Zr (space group P63/mmc, no. 194), single scandium impurity atom by ML-r2SCAN => enthalpy of solution from the pure element 0.0 eV